The following values are all machine-learning estimates of the named functional's results, rather than calculations or measurements. Some random noise has been added.

Estimated HSE06 binding energy (positive if they attract) (between neutral defects) for Sn on Ga's site next to Zr on Ga's site in β-Ga2O3 (C2/m): 0.2 eV.
Property: neutral complex binding energy; system: a single Se vacancy paired with an extra F atom on the monolayer at nearest-neighbour distance in single-layer WSe2; estimated HSE06 value: 3.94 eV.
What does estimated HSE06 give for the Eb (neutral defects, energy cost of separating the pair) of Au on the Zr site paired with Co on the Zr site in monoclinic ZrO₂? 0.5 eV.
Going by estimated HSE06, the E$_b$ for neutral defects (positive if bound) for the complex formed by As-site Se and a vanadium interstitial in CuAu-type In$_{0.5}$Ga$_{0.5}$As (chemically ordered alloy) should be 0.4 eV.
The estimated HSE06 association energy for neutral defects (positive means attraction) for a Si_O-Pd_i pair in alpha-Al2O3 is 5.5 eV.
The predicted binding energy for neutral pair from neutral constituents (isolated defects minus complex) for the (H_Sb + Si_Sb) complex in GaSb, using estimated HSE06, is about 0.5 eV.
We report the estimated HSE06 binding energy for neutral defects (positive if bound) for Sb on Y's site next to interstitial Nb in cubic Y2O3 (Ia-3) as about 2.82 eV.
Within estimated HSE06, the complex binding energy (> 0 is attractive) for neutral pair from neutral constituents for Li on Sn's site next to interstitial Ta in alpha-SnO (P4/nmm) comes to 1.1 eV.
For the Fe–Ta complex (Feᵢ–Taᵢ) in alpha-Al₂O₃ (R-3c), we find the estimated HSE06 binding energy of the complex (neutral pair from neutral constituents, isolated defects minus complex) to be about -0.2 eV.
We consider the complex formed by lithium at the tungsten position and the chlorine interstitial in 2H-WS₂ (P6₃/mmc), for which the estimated HSE06 E_bind (> 0 is attractive) for neutral defects is 1.3 eV.
Within estimated HSE06, the Eb (energy released on pairing) for neutral pair from neutral constituents for the antimony–vacancy complex (Sb_Si–V_C) in 4H-carborundum comes to 2.62 eV.
